Machine-learning estimates, not calculations

## C (space group Fd-3m, cubic), substitutional vanadium impurity next to a substitutional silicon impurity
ML-estimated HSE06 results
binding energy of the complex (Si_C× + vanadium_C× -> (Si_C–vanadium_C)×, > 0 is attractive): -1.35 eV

## SiGe, ordered as zinc blende (the real alloy is random), Sn substituting for Ge beside Pt substituting for Ge
surrogate HSE06 results
binding energy with pair and constituents neutral: 0.14 eV

## 4H-SiC, complex of aluminum replacing a carbon atom and magnesium at a silicon site
estimated HSE06 results
remark: shallow levels aren't counted
0/-1 level, VBM-referenced: 1.45 eV

## silicon, indium in place of one silicon atom paired with rhenium on the silicon site
ML-estimated HSE06 results
charge-neutral pair binding energy: 1.83 eV

## alpha-quartz SiO2 (space group P3221), F on O's site next to interstitial Na
estimated HSE06 results
energy lowering upon pairing, F_O(-1) + Na_i(-1) → F_O–Na_i(-2): 0.1 eV

## Si2N2O (space group Cmc21), Hf substituting for Si next to an extra, interstitial N atom
surrogate HSE06 results
remark: shallow levels aren't counted
transition level above valence band (+2/+1): 0.41 eV

## Si3N4, Ga atom at an interstitial site with charge +3, β-phase
ML-estimated HSE06 results
migration enthalpy: 0.12 eV

## bixbyite Y2O3, Ca_Y-C_i complex
estimated HSE06 results
binding energy of the 0 complex: 0.64 eV

## wurtzite GaN, As_N-N_Ga complex
ML-predicted HSE06 results
remark: shallow levels aren't counted
+1/0 charge-state transition energy above the VBM: 1.66 eV

## fluorite CaF2, -2 state of Ge(Ca) diffusing via V(Ca)
ML-predicted r2SCAN results
hopping barrier for long-range diffusion: 1.75 eV

## wurtzite BeO, substitutional W on the Be site adjacent to substitutional Fe on the Be site
ML-predicted HSE06 results
charge-neutral pair binding energy: 0.93 eV

## α-Al2O3, C-on-Al substitution and Sr occupying one Al site on neighbouring sites
ML-predicted HSE06 results
remark: shallow levels aren't counted
ε(-3/-4) − E_V: 6.71 eV